{"compound": "orthorhombic TlBeLaS3", "space_group": "Cmcm", "method": "ML-r²SCAN", "cohesive energy per atom with spin-orbit coupling (SOC) [eV per atom]": 4.46}
{"compound": "hexagonal Rb3K2InCl6", "space_group": "P-6m2", "method": "ML-r²SCAN+rVV10", "cohesive energy per atom with spin-orbit coupling (SOC) [eV per atom]": 3.26}
{"compound": "Ba2PdBr6", "space_group": "P4/nmm", "method": "ML-r²SCAN+rVV10", "cohesive energy per atom with spin-orbit coupling (SOC) [eV per atom]": 3.63}
{"compound": "monoclinic TiGe5Cu4", "space_group": "P2", "method": "ML-r²SCAN", "cohesive energy per atom with spin-orbit coupling (SOC) [eV per atom]": 3.95}
{"compound": "monoclinic BaBiAs", "space_group": "P21/m", "method": "ML-r²SCAN+rVV10", "cohesive energy per atom with spin-orbit coupling (SOC) [eV per atom]": 3.32}
{"compound": "cubic MoMnIrGa", "space_group": "F-43m", "method": "ML-r²SCAN", "cohesive energy per atom with spin-orbit coupling (SOC) [eV per atom]": 4.82}
{"compound": "tetragonal CuSn2Sb3", "space_group": "I4/mmm", "method": "ML-r²SCAN+rVV10", "cohesive energy per atom with spin-orbit coupling (SOC) [eV per atom]": 3.02}
{"compound": "Sc10Sn3Bi3", "space_group": "P-62m", "method": "ML-r²SCAN", "cohesive energy per atom with spin-orbit coupling (SOC) [eV per atom]": 4.09}